Machine-learning estimates for materials that may not exist

Formula; Symmetry; System; Functional; Remark; Result
Gd₂Ti₂O₇(110) covered by Fe(100); -; -; ML-r2SCAN+rVV10; this method failed a lab check; ideal work of separation (W_sep) 1.18 J/m2
Zn0.375Cd0.625S0.0625Se0.9375/In0.5Ga0.5As0.8125P0.0625Sb0.125 on InP(110); -; -; ML-HSE06 + SOC; this method failed a lab check; valence-band edge of Zn₀.₃₇₅Cd₀.₆₂₅S₀.₀₆₂₅Se₀.₉₃₇₅ above that of In₀.₅Ga₀.₅As₀.₈₁₂₅P₀.₀₆₂₅Sb₀.₁₂₅ -1.02 eV
ordered Ca₀.₈₇₅Sr₀.₁₂₅TiO₃; I4mm, tetragonal; vacancy-mediated O self-diffusion, ion charge: -2, path: the easiest; ML-r2SCAN on a learned potential's paths; -; diffusion barrier 0.61 eV
scheelite ZrGeO₄; -; (001)-oriented surface; ML-RPBE; -; RPBE adsorption energy of H 0.72 eV
Sr₃SiO₅(101) covered by hexagonal C(0001); -; -; ML-r2SCAN+rVV10; this method failed a lab check; ideal work of separation (W_sep) 0.36 J/m2
BaUO4; R-3m; (01-12) surface; ML-DFT (r2SCAN); -; ionization potential (IP) 5.96 eV
Pr₃RuN₅; I4/mcm, tetragonal; (100)-oriented surface; ML-r2SCAN+rVV10; -; vacuum work function 2.19 eV
BaZnSnSe₄; Cc, monoclinic; -; ML-r2SCAN and HSE06; -; ε(0) 10.5
YBiCd2; Cmcm; (131) surface; ML-DFT (r2SCAN); -; surface energy γ 0.60 J/m2
GaAs(001)/NbCr₂ interface; -; -; ML-DFT (r2SCAN); -; interfacial energy 0.74 J/m2
La₂SiO₅(10-1) covered by LaZn₅(10-10); -; -; ML-r2SCAN+rVV10; this method failed a lab check; ideal work of separation (W_sep) 1.24 J/m2
Al₄C₃(0001) covered by Co₂MnSi(111); -; -; ML-r2SCAN+rVV10; this method failed a lab check; ideal work of separation (W_sep) 2.52 J/m2
amorphous Hf58Y22B20 oxide; -; -; ML-r2SCAN+rVV10; a learned potential made the glass; energy of formation -3.57 eV atom⁻¹
amorphous B55Ta27Zr18 oxynitride with 9% N; -; -; ML-r2SCAN+rVV10; a learned potential made the glass; ρ 4.76 g/cm3
La₂GeI₂ bilayer (space group No. 166); -; -; ML-r2SCAN+rVV10; this method failed a lab check; work of adhesion (Wad) 0.197 J/m2
In₀.₆₂₅Ga₀.₃₇₅P₀.₈₇₅Sb₀.₁₂₅/ZnSeTe (Te content 25%) heterojunction on GaAs(110); -; -; ML-HSE06 + SOC; this method failed a lab check; conduction-band edge of ZnSe₀.₇₅Te₀.₂₅ above that of In₀.₆₂₅Ga₀.₃₇₅P₀.₈₇₅Sb₀.₁₂₅ 0.22 eV